Output of a DFT surrogate for materials that may not exist (not first-principles results):

ML-DFT (r2SCAN) predicts that La3NiPt2 in P21/m has a permittivity at 633 nm (ε2) of 18.7. ML-DFT (r2SCAN) predicts that Y2GeSe in Pmmn has a permittivity at 633 nm (ε2) of 10.5. ML-r²SCAN+rVV10 gives CdSn3Te8Y3 in R-3m a permittivity at 633 nm (ε2) of 8.8. ML-DFT (r2SCAN) predicts that Cu3S4 in Cmmm has a permittivity at 633 nm (ε2) of 6.0.